| compound | symmetry | case | method | remark | result |
|---|---|---|---|---|---|
| tetragonal barium nickel indium antimonide (BaNi2InSb) | #129 | - | ML-r²SCAN | - | plasma frequency 3.87 eV |
| Si0.38C0.52N0.1 glass (2.371 g/cm3) | - | - | ML-r²SCAN+rVV10 | a learned potential made the glass | formation energy 0.25 eV/atom |
| TaCoGe2 | P4/nmm | - | ML-r²SCAN | - | energy of formation -0.17 eV per atom |
| orthorhombic calcium scandate (CaSc2O4) | #63 | La replacing Ca (La_Ca) | ML-HSE | further charges may be stable | transition level above valence band (+1/0) 4.47 eV |